Estimates for ideal, clean interfaces

R-3m YOF(0001) on Cccm SrGa2Te4(010) by ML-predicted r²SCAN+rVV10 → interfacial work of separation 0.32 J m-2
Ca-terminated orthorhombic perovskite-type CaSnO3(010) with a Cu(001) overlayer by ML-predicted r²SCAN+rVV10 (remark: this method failed a lab check: a work of adhesion's change between two substrates) → interfacial work of separation 1.11 J m-2
cubic MgRh2O4(110) on monoclinic SrBiO3(10-1) by ML-predicted r²SCAN+rVV10 → interfacial work of separation 2.61 J m-2
P4/mmm NbIr(101) on Im-3m Na(110) by ML-predicted r²SCAN+rVV10 → interfacial work of separation 1.41 J m-2
cubic HfC(100) on tetragonal Ba3In2O6(001) by ML-predicted r²SCAN+rVV10 (remark: this method failed a lab check: work of separation) → interfacial work of separation 1.03 J m-2
SiO2(0001) (quartz type) with an Al(111) overlayer by ML-predicted r²SCAN+rVV10 (remark: this method failed a lab check: a work of adhesion's change between two substrates) → interfacial work of separation 0.25 J m-2
Cu(001) on ScPO4(100) (zircon structure) by ML-predicted r²SCAN+rVV10 (remark: this method failed a lab check: a work of adhesion's change between two substrates) → interfacial work of separation 0.72 J m-2
cubic YRh2(110) on trigonal MgI2(0001) by ML-predicted r²SCAN+rVV10 (remark: this method failed a lab check: work of separation) → interfacial work of separation 0.69 J m-2
hexagonal Nb3S4(11-20) on cubic KBr(100) by ML-predicted r²SCAN+rVV10 (remark: this method failed a lab check: work of separation) → interfacial work of separation 0.23 J m-2
Pm-3m ZrRu(110) on P63/m Nb3Se4(10-10) by ML-predicted r²SCAN+rVV10 → interfacial work of separation 1.95 J m-2
hexagonal WC(10-10) on orthorhombic TiB(210) by ML-predicted r²SCAN+rVV10 → interfacial work of separation 4.9 J m-2
Al2O3(01−12) (corundum type) with a Rh(001) overlayer by ML-predicted r²SCAN+rVV10 (remark: this method failed a lab check: a work of adhesion's change between two substrates) → interfacial work of separation 1.8 J m-2
rhombohedral B6As(10-11) on orthorhombic Rh2S3(001) by ML-predicted r²SCAN+rVV10 → interfacial work of separation 3.13 J m-2
tetragonal WSi2(001) on hexagonal Sc2O2S(0001) by ML-predicted r²SCAN+rVV10 (remark: this method failed a lab check: work of separation) → interfacial work of separation 1.49 J m-2
hexagonal AuSn(0001) on tetragonal AgAlTe2(101) by ML-predicted r²SCAN+rVV10 (remark: this method failed a lab check: work of separation) → interfacial work of separation 1.06 J m-2
R-3m CaGa2As2(10-14) on R-3m KNdTe2(0001) by ML-predicted r²SCAN+rVV10 → interfacial work of separation 0.36 J m-2
hexagonal MnAs(10-11) on hexagonal WS2(0001) by ML-predicted r²SCAN+rVV10 (remark: this method failed a lab check: work of separation) → interfacial work of separation 0.47 J m-2
tetragonal CdSnAs2(110) on cubic Rb2Te(110) by ML-predicted r²SCAN+rVV10 → interfacial work of separation 0.49 J m-2
W(110) (Im-3m) on tetragonal Fe2B(001) by ML-predicted r²SCAN+rVV10 → interfacial work of separation 5.85 J m-2
cubic CoGa(111) on orthorhombic Ti2Se(100) by ML-predicted r²SCAN+rVV10 → interfacial work of separation 3.92 J m-2
orthorhombic PtSi(011) on monoclinic Sr2B2O5(101) by ML-predicted r²SCAN+rVV10 (remark: this method failed a lab check: work of separation) → interfacial work of separation 1.2 J m-2
Fm-3m Pt(111) on Fm-3m K2PdCl6(111) by ML-predicted r²SCAN+rVV10 (remark: this method failed a lab check: work of separation) → interfacial work of separation 0.95 J m-2
Pm-3m Rb3AuO(110) on P-43m Cu3NbSe4(110) by ML-predicted r²SCAN+rVV10 → interfacial work of separation 1.29 J m-2
cubic Nb3Ge(110) on hexagonal Pt2B(0001) by ML-predicted r²SCAN+rVV10 → interfacial work of separation 4.55 J m-2